These calculated values have been blurred a little, so none is exact.

Result for the antimony dopant replacing silicon at site 1 of atomic plane 1 (coordinated by 4 Si) at the interface between silicon and amorphous Pt₀.₅₀Si₀.₅₀, sample 1, approximate r2SCAN (VASP, unrelaxed, k points: 4, spin orbit: False) level, change in electron barrier height (ΔΦB,n): -0.4 eV.
What does approximate r2SCAN (VASP, relaxed) give for the change in electron barrier height (ΔΦB,n) of the arsenic dopant replacing silicon at site 1 of atomic plane 3 (coordinated by 4 Si) at the interface between silicon and amorphous Ti₀.₅₀Si₀.₅₀, sample 14? about -0.15 eV.
For reference, the approximate r2SCAN (Ansatz, on VASP's structure, k points: 4) change in electron barrier height (ΔΦB,n) for an amorphous Ti₀.₅₀Si₀.₅₀ contact on Si (sample 8) with P in place of the Si atom at site 2 in the film (adjacent to 2 Ti and 4 Si) is 0.1 eV.
The short answer is that the approximate r2SCAN (Ansatz, on VASP's structure) change in electron barrier height (ΔΦB,n) for Si-site S at the junction of amorphous Co₀.₅₀Si₀.₅₀ with Si (sample no. 2, layer 2, site no. 4, local environment: 1 Co, 4 Si) is about -0.45 eV.
With approximate r2SCAN (VASP, relaxed), the change in electron barrier height (ΔΦB,n) for As replacing Si in atomic plane 1 of the interface between amorphous Ti₀.₅₀Si₀.₅₀ and Si (site 5, coordinated to 1 Ti and 4 Si, wide sample 6) is -0.12 eV.
When the antimony dopant replacing silicon at site 4 of atomic plane 4 (coordinated by 4 Si) at the interface between silicon and amorphous Ti₀.₅₀Si₀.₅₀, sample 1 is treated with approximate r2SCAN (VASP, relaxed), the change in electron barrier height (ΔΦB,n) is -0.37 eV.
